Surrogate-model predictions (not calculations):

Task: estimate the ML-HSE06 result for Ba3AgNb2O9 [C2/m].
Answer: high-frequency dielectric constant 5.25

Q: What does ML-r2SCAN give for the (001) face of Mn2Ir6PdRh [#6]?
A: The workfunction is 4.94 eV.

Task: estimate the ML-r2SCAN result for the (210) face of V2ZnSnTeSe3O17 [#102] (from the bulk band edges).
Answer: valence band maximum below the vacuum level 6.76 eV

Task: estimate the ML-r2SCAN with HSE06 band edges result for Sb incorporated on the Se sublattice in Cu2HgSiSe3S [#8] (remark: further charges may be stable).
Answer: (0/-) acceptor level above the valence band 0.55 eV

Q: What does an ML model of a dielectric-dependent hybrid with spin–orbit coupling give for the interface of CaSnxTi1−xO3 (x = 0.25) with KNbO3, pseudomorphic on PbTiO3(001) (remark: this method failed a lab check)?
A: The valence band step from KNbO3 to CaSn0.25Ti0.75O3 is -0.21 eV.

Q: What does ML-HSE06 give for octalithium plumbate [#148]?
A: The predicted band gap E_g is 4.04 eV.

Q: What does ML-r2SCAN+rVV10 give for 1L InSe in contact with AuAl2(111)?
A: The rigid work of separation is 0.50 J/m^2.

Task: estimate the ML-r2SCAN with HSE06's shift result for non-crystalline Sc0.63Ba0.37O1.315 (remark: a learned potential made the glass; this method failed a lab check).
Answer: predicted Tauc optical gap 4.94 eV